Values estimated by a neural network for possibly hypothetical materials.

When Na2F3 (space group C2/c) is calculated with ML-HSE, the ε_∞ is 2.02.